Output of a DFT surrogate for known or invented materials (not first-principles results)

| crystal | space group | theory | result |
|---|---|---|---|
| HfZrAu2Cu4 | P4mm | ML-DFT (r2SCAN) | ħω_p (intraband, unscreened) 4.1 eV |
| ZnAs2 | I4122 | ML-r2SCAN+rVV10 and r2SCAN | abs(d_h) 0.0 pC/N |
| Zr3Ta3Zn6W5O30 | C2/c | ML-r2SCAN+U shifted to the HSE06 gap | optical anisotropy Δn in the long-wavelength limit 0.20 |
| CaTa2Pd9 | P4/mmm | ML-DFT (r2SCAN) | lowest plasmon energy 10 eV |